These calculated values have been blurred a little, so none is exact

crystal & space group & case & functional & remark & result \\
\hline
sphalerite zinc selenide & - & nitrogen–nitrogen defect pair (N$_{\mathrm{Se}}$–N$_{\mathrm{Se}}$) & approximate HSE06 & - & pairing energy (E$_{F}$ at midgap, positive = bound) -0.45 eV \\
C-type yttrium oxide & - & vacancy–zirconium defect pair (V$_{\mathrm{Y}}$–Zr$_{\mathrm{Y}}$) & approximate HSE06 & - & pairing energy (Zr$_{\mathrm{Y}}^{•}$ + V$_{\mathrm{Y}}$′′′ -> (Zr$_{\mathrm{Y}}$–V$_{\mathrm{Y}}$)′′, positive = bound) 0.98 eV \\
anatase (titanium dioxide) & - & hydrogen–vacancy defect pair (H$_{\mathrm{i}}$–V$_{\mathrm{Ti}}$) & approximate HSE06 & the host may rearrange around v_Ti(0) & pairing energy (E$_{F}$ at midgap, positive = bound) 0.84 eV \\
2H-tungsten disulfide & P6$_{3}$/mmc, no. 194 & rhenium–nitrogen defect pair (Re$_{\mathrm{W}}$–N$_{\mathrm{S}}$) & approximate HSE06 & the donor level of Re_W is probably too deep & pairing energy (E$_{F}$ at the VBM, positive = bound) 0.14 eV \\
wurtzite aluminum nitride & P6$_{3}$mc, no. 186 & hafnium–hafnium defect pair (Hf$_{\mathrm{Al}}$–Hf$_{\mathrm{Al}}$) & approximate HSE06 & - & pairing energy (Hf$_{\mathrm{Al}}^{•}$ + Hf$_{\mathrm{Al}}^{•}$ -> (Hf$_{\mathrm{Al}}$–Hf$_{\mathrm{Al}}$)$^{••}$, positive = bound) -0.51 eV \\
β-gallium oxide & C2/m, no. 12 & indium–iron defect pair (In$_{\mathrm{Ga}}$–Fe$_{\mathrm{Ga}}$) & approximate HSE06 & - & pairing energy (neutral defects, positive = bound) -0.1 eV \\
cubic indium phosphide & F$\bar{4}$3m, no. 216 & zinc–magnesium defect pair (Zn$_{\mathrm{In}}$–Mg$_{\mathrm{In}}$) & approximate HSE06 & - & pairing energy (neutral defects, positive = bound) -0.34 eV \\
monoclinic HfO2 & P21/c & Ba on Hf's site next to Mg on Hf's site & approximate HSE06 & the host may rearrange around Ba_Hf–Mg_Hf(0); the host may rearrange around Ba_Hf(0) & pairing energy (neutral defects, positive = bound) 1.56 eV \\
quartz-type germanium dioxide & - & silicon–phosphorus defect pair (Si$_{\mathrm{Ge}}$–P$_{\mathrm{Ge}}$) & approximate HSE06 & - & pairing energy (P$_{\mathrm{Ge}}^{•}$ + Si$_{\mathrm{Ge}}^{×}$ -> (P$_{\mathrm{Ge}}$–Si$_{\mathrm{Ge}}$)$^{•}$, positive = bound) -0.31 eV \\
Si2N2O & Cmc21 & C on N's site next to a vacancy of O & approximate HSE06 & - & pairing energy (C$_{\mathrm{N}}$′ + V$_{\mathrm{O}}$′ -> (C$_{\mathrm{N}}$–V$_{\mathrm{O}}$)′′, positive = bound) -0.6 eV \\
theta-alumina & - & nitrogen–magnesium defect pair (N$_{\mathrm{O}}$–Mg$_{\mathrm{Al}}$) & approximate HSE06 & Mg_Al–N_O(+3) has rearranged away from the named sites; the host may rearrange around Mg_Al–N_O(+3) & pairing energy (Mg$_{\mathrm{Al}}^{×}$ + N$_{\mathrm{O}}^{•••}$ -> (Mg$_{\mathrm{Al}}$–N$_{\mathrm{O}}$)$^{•••}$, positive = bound) 1.05 eV \\
α-quartz silica & P3$_{2}$21, no. 154 & sodium–magnesium defect pair (Na$_{\mathrm{i}}$–Mg$_{\mathrm{Si}}$) & approximate HSE06 & - & pairing energy (Mg$_{\mathrm{Si}}$′′ + Na$_{\mathrm{i}}^{•}$ -> (Mg$_{\mathrm{Si}}$–Na$_{\mathrm{i}}$)′, positive = bound) 2.8 eV \\
4H-silicon carbide & P6$_{3}$mc, no. 186 & sulfur–phosphorus defect pair (S$_{\mathrm{C}}$–P$_{\mathrm{Si}}$) & approximate HSE06 & - & pairing energy (P$_{\mathrm{Si}}^{•}$ + S$_{\mathrm{C}}^{•}$ -> (P$_{\mathrm{Si}}$–S$_{\mathrm{C}}$)$^{••}$, positive = bound) -0.2 eV \\
rhombohedral LaAlO3 & R-3c & Si on Al's site next to a vacancy of Al & approximate HSE06 & the host may rearrange around Si_Al–v_Al(0) & pairing energy (neutral defects, positive = bound) 4.53 eV \\
wurtzite GaN & P63mc & F on N's site next to F on N's site & approximate HSE06 & - & pairing energy (F$_{\mathrm{N}}^{••}$ + F$_{\mathrm{N}}^{••}$ -> (F$_{\mathrm{N}}$–F$_{\mathrm{N}}$)$^{••••}$, positive = bound) -1.79 eV \\
zinc blende ZnS & F$\bar{4}$3m, no. 216 & hydrogen–aluminum defect pair (H$_{\mathrm{i}}$–Al$_{\mathrm{Zn}}$) & approximate HSE06 & - & pairing energy (neutral defects, positive = bound) 3.14 eV \\